monoclinic In5RbS8(20-1) slab [C2/m] by ML-DFT-r2SCAN → r2SCAN-calculated hydrogen adsorption energy ΔE_H 0.80 eV
tetragonal GaMnCo2(100) slab [P4/mmm] by ML-RPBE → H adsorption energy (RPBE) -0.63 eV
LaZnO2 [P-3m1], (10-11) surface by ML-DFT-r2SCAN → r2SCAN-calculated oxygen adsorption energy ΔE_O -0.18 eV
U2TiS5 [Pnma], (031) surface by ML-DFT-r2SCAN → CO adsorption energy using the regularized-restored SCAN (r²SCAN) functional -0.97 eV
ZrIrAg [Amm2], (100) surface by an ML model of the study of adsorption in HSE06 (starting from r2SCAN+rVV10's structures) → S adsorption energy (HSE06) -2.06 eV
Hf5Sn2 [Cmcm], (010) surface by an ML model of the study of adsorption in HSE06+D4 (starting from r2SCAN's structures) → hydrogen adsorption energy E_ads at the HSE06-D4 level -0.28 eV
AuTc [Pm-3m], (110) surface by ML-RPBE → C adsorption energy (RPBE) 2.11 eV
monoclinic Rb5FrAs2S6(110) slab [Cc] by ML-RPBE → C adsorption energy (RPBE) 4.45 eV
orthorhombic CaTi3N(130) slab [Cmcm] by ML-DFT-r2SCAN → r2SCAN-calculated fluorine adsorption energy ΔE_F -3.22 eV
tetragonal Nb2Y3N6(103) slab [I4/mmm] by ML-DFT-r2SCAN → r2SCAN-calculated oxygen adsorption energy ΔE_O -2.82 eV
cubic GaCu4Zr(111) slab [F-43m] by ML-DFT-r2SCAN → r2SCAN-calculated hydrogen adsorption energy ΔE_H -0.61 eV
tetragonal ZrAlMn(110) slab [I4mm] by an ML model of the study of adsorption in HSE06+D4 (starting from r2SCAN's structures) → hydrogen adsorption energy E_ads at the HSE06-D4 level -0.91 eV